compound & symmetry & method & predicted volume deformation potential of the band gap aV [eV] \\
\hline
monoclinic Ge1 Se1 Te1 & P2₁/c & ML-r²SCAN+rVV10 & 3.48 \\
orthorhombic mercury platinum selenide (HgPtSe₂) & Pmna & ML-r2SCAN & 1.23 \\
orthorhombic sodium tungsten oxide (Na₄WO₅) & Ima2 & ML-r2SCAN & -0.75 \\
tetragonal hafnium aluminum oxide (HfAlO₄) & I4₁md & ML-r²SCAN+U & -0.30 \\
monoclinic radium sulfide (RaS₂) & C2/c & ML-r²SCAN+rVV10 & 0.06 \\
tetragonal ordered Cd₀.₅Mg₀.₅GeP₂ & I-4 & ML-r2SCAN & -2.14 \\
ZnAlMnO4 & Imma & ML-r²SCAN+U & 1.62 \\
orthorhombic Br1 Cl1 Cs1 Cu1 & Cmcm & ML-r²SCAN+rVV10 & -1.96 \\
triclinic Br3 Ca1 Cl2 Tl1 Yb1 & P-1 & ML-r²SCAN+rVV10 & -0.95 \\
trigonal potassium niobium fluoride (K₂NbF₆) & P-3m1 & ML-r2SCAN & 0.22 \\
ZrRuIrAl & P-1 & ML-r²SCAN+rVV10 & -0.37 \\
tetragonal intermetallic Hf₂RuPdBi₂ & I-42d & ML-r2SCAN & -5.61 \\